Values estimated by a neural network for possibly hypothetical materials.

HfB2 on AlGaSb2(001) / ML-DFT-r2SCAN / specific interface energy γi: 2.14 J/m²
Li2GeO3(310) surface [Cmc21], from the bulk band edges / ML-DFT-HSE06 / ionization potential (IP): 7.86 eV
PtCaO3 [R-3] / ML-DFT-r2SCAN / compression modulus: 143 GPa
W5Si3 in contact with N-terminated diamond(100) / ML-r²SCAN with HSE06 band edges (remark: this method failed a lab check) / barrier height ΦBn: 3.27 eV
GaPd9V2 [P4/mmm] / ML-DFT-r2SCAN / plasma frequency: 2.82 eV
SiSe2 [P21/c], point defect N_{Si} / ML-DFT-HSE06 (remark: further charges may be stable) / trap level Et − Ev (1+/0): 0.92 eV
Ga in contact with SiGe(110) / ML-r²SCAN with HSE06 band edges (remark: this method failed a lab check) / barrier height ΦBn: 0.89 eV
SiSnMo4S12 [P-3m1] / ML-DFT-r2SCAN (remark: without LO-TO splitting) / maximum zone-center phonon frequency (no LO-TO splitting): 491 cm-1
Y3InO6 [R-3], at 300 K / ML-DFT-r2SCAN / kL (no isotope scattering): 12.2 W/m-K
non-crystalline 52.8In2O3·24ZnO·16SrO·7.2P2O5 / ML-r²SCAN+rVV10 (remark: a learned potential made the glass) / energy of formation: -1.99 eV/atom
ZnTe0.5625Se0.4375/In0.3125Al0.5625Ga0.125Sb heterojunction, pseudomorphic on GaSb(110) / ML-HSE06 + spin-orbit coupling (remark: this method failed a lab check) / ΔEc (In0.3125Al0.5625Ga0.125Sb relative to ZnSe0.4375Te0.5625): 0.44 eV
Au, dilute solid solution of bismuth / ML-DFT-r2SCAN / solution energy relative to the elemental solute: 0.75 eV
YIr in contact with O-terminated diamond(111) / ML-r²SCAN with HSE06 band edges (remark: this method failed a lab check) / barrier height ΦBn: 4.55 eV
WP2(010) (Cmc21)/SnO2(100) (P42/mnm) junction / ML-r²SCAN+rVV10 (remark: this method failed a lab check) / separation work: 1.27 J/m²
ZnRu4Zr3(10-11) surface [R-3m] / ML-DFT-r2SCAN / surface energy γ: 2.38 J/m²
RuMnCa3O7 [R3m] / ML-r²SCAN+U / predicted band gap: 0.00 eV